orthorhombic As4Ba3Ti (Pnma)
functional: ML-r2SCAN+rVV10
formation energy per atom: -1.25 eV/atom